This document contains no calculations or measurements, only machine-learned estimates of what each named method would give. Some random noise has been added.

Checked the estimated hybrid DFT (HSE06) association energy (neutral defects, positive means attraction) for a Sb–S defect pair (Sb_Hf–S_i) in HfZrO4 (Pc, #7, long-range-ordered alloy) and got 3.5 eV.
The binding energy for neutral defects (positive if bound) for P on B's site next to interstitial Fe in cubic BAs (F-43m), according to estimated hybrid DFT (HSE06), is 1.0 eV.
Based on estimated hybrid DFT (HSE06), the pairing energy (neutral pair from neutral constituents, > 0 is attractive) for the Ni-Pd pair (Ni_Cd–Pdᵢ) in zinc-blende CdTe (F-43m) is estimated at 0.8 eV.
According to estimated hybrid DFT (HSE06), the E_bind (neutral pair from neutral constituents, positive if bound) for Cd on Hf's site next to Se on O's site in HfZrO4 (Pc, an ordered alloy) equals 1.55 eV.
The estimated hybrid DFT (HSE06) number for the binding energy (positive if they attract) (between neutral defects) of the chromium–antimony complex (Cr_i–Sb_O) in fluorite ceria is 2.4 eV.
The entry for the Br_F–Ba_Ca pair in fluorite calcium fluoride records the estimated hybrid DFT (HSE06) binding energy (neutral defects, positive means attraction) as 0.7 eV.
